Estimates, from a fitted model

For each compound: ML-estimated band gap [eV]; ML-estimated room-temperature thermal conductivity [W/(m K)]; ML-estimated volume per atom [Å³]
Ge0.5Sn0.5S = 1.4 1.09 23
Mn4Nb4Fe9O23 = 1.8 2.55 11.1
Na2Te2.9W0.1Mo3O16 = 3.2 1.38 14.0
BaScCuSe3 = 1.6 1.25 24
Li3NdPb2Br6Cl8 = 2.6 0.433 28
Tm0.9Lu0.1CdAgAs2 [P-3m1] = 0.60 1.36 22
AsH4O12P4Sm = 5.2 1.77 13.0
N0.1Cs0.9IO3 = 3.7 0.63 20
Nd1.7B0.3Tc2O7 = 1.3 2.51 12.5
Na2AgPS3 = 2.9 0.68 22
CaV4P4O19 = 2.1 2.91 11.5
Sn0.9Ge0.1Se = 0.8 0.90 27
K2Rb2Mg2SbCl11 = 3.8 0.57 28
Tl2Se0.75S2.25 = 1.4 0.50 26
BN0.98S0.02 = 5.8 212 7.6
copper(II) iodide = 1.5 1.48 32
Zr0.95Ti0.05O2 [P2_1/c] = 4.7 5.5 11.5
GeSbTe3 = 0.43 0.69 31
NaFe(Te2O5)2 = 2.6 1.43 14.8
SrBiGaO4 = 3.2 1.59 15.8
GdHo3(FeO3)4 [Pnma] = 2.0 3.64 11.4
Sr4Mg6SiH24 = 3.7 3.09 11.0
EuMn3Nb2O12 = 1.9 2.90 11.1
Na0.22K0.78AsO2 = 4.1 1.35 17.3